Estimates for ideal, clean interfaces

At the surrogate r²SCAN+rVV10 level, BaS(100) on ZnGa2S4(100) shows a work of separation of 0.26 J/m².
According to surrogate r²SCAN+rVV10, ScB2(11-20) on Hf2Ge(101) has a work of separation of 3.2 J/m².
According to surrogate r²SCAN+rVV10, Fm-3m Ir(110) on Fm-3m Pt(100) has a work of separation of 4.73 J/m².
At the surrogate r²SCAN+rVV10 level, Fm-3m La(110) on I4/mmm TiAl3(001) shows a work of separation of 2.33 J/m².